Surrogate-model predictions

Sb2Te3 (0001) [R-3m]/Ga2O3 (0001) [R-3c] junction | surrogate r2SCAN+rVV10 | work of separation 0.4 J/m²
P4/mmm MnPt(101) on P-3m1 Ta2C(10-10) | surrogate r2SCAN+rVV10 | work of separation 4.49 J/m²
CeO2 (111) [Fm-3m]/Ag2BaGeS4 (100) [I-42m] junction | surrogate r2SCAN+rVV10 | work of separation 0.59 J/m²
Sc (0001)/Hf-ended orthorhombic perovskite-type SrHfO3 (101) interface | surrogate r2SCAN+rVV10 (remark: this method failed a lab check: a work of adhesion's change between two substrates) | work of separation 1.95 J/m²
ZrO2 (001) [P42/nmc]/MgSiN2 (010) [Pna21] junction | surrogate r2SCAN+rVV10 | work of separation 3.11 J/m²
Immm Ti3B4(001) on P63/mmc Ru(10-10) | surrogate r2SCAN+rVV10 | work of separation 4.77 J/m²
SnTe (110) [Fm-3m]/CuAlS2 (110) [I-42d] junction | surrogate r2SCAN+rVV10 | work of separation 0.4 J/m²
Pd(111) on SiC(10−10) (4H structure) | surrogate r2SCAN+rVV10 (remark: this method failed its lab check) | work of separation 3.56 J/m²